Estimates for ideal, clean interfaces

Calculations on Au(111) covered by Hf5Si3(0001) with ML-estimated r²SCAN+rVV10 yield a work of separation of 3.82 J/m².
Calculations on LiBr(110) covered by ErMg(111) with ML-estimated r²SCAN+rVV10 (remark: this method failed a lab check: work of separation) yield a work of separation of 0.67 J/m².
Calculations on Pbcn W2C(010) on P63/mmc Ti3SiC2(0001) with ML-estimated r²SCAN+rVV10 yield a work of separation of 5.09 J/m².
Calculations on P6222 NbSi2(0001) on Pm-3m ScPd3(100) with ML-estimated r²SCAN+rVV10 yield a work of separation of 3.83 J/m².
Calculations on CaTiO3(010) covered by LuMg(100) with ML-estimated r²SCAN+rVV10 (remark: this method failed a lab check: work of separation) yield a work of separation of 3.84 J/m².
Calculations on Cu2ZnGeTe4(001) covered by MnSb(10-10) with ML-estimated r²SCAN+rVV10 (remark: this method failed a lab check: work of separation) yield a work of separation of 0.9 J/m².
Calculations on Be(0001) on WB(110) (α-MoB structure) with ML-estimated r²SCAN+rVV10 (remark: this method has passed no lab check, and failed one on pairs that react) yield a work of separation of 3.22 J/m².
Calculations on I4/m Nb4N5(001) on Pm-3m YZn(110) with ML-estimated r²SCAN+rVV10 yield a work of separation of 2.68 J/m².
Calculations on HfS2(0001) covered by Ag(110) with ML-estimated r²SCAN+rVV10 (remark: this method failed a lab check: work of separation) yield a work of separation of 0.84 J/m².
With ML-estimated r²SCAN+rVV10, we obtain for I4/m Ti5Se4(100) on Fm-3m Ac(111) a work of separation of 1.25 J/m².
With ML-estimated r²SCAN+rVV10, we obtain for Ir(111) covered by ZrSi(001) a work of separation of 4.62 J/m².
Calculations on Cu2CdSiSe4(010) covered by Bi2O2Se(112) with ML-estimated r²SCAN+rVV10 yield a work of separation of 0.47 J/m².